Surrogate-model predictions

ML-HSE06 hybrid DFT run on 3C-SiC in F-43m, Sb on Si's site next to interstitial N (remark: shallow levels aren't counted) finished: transition level below conduction band (+2/+1) = 1.77 eV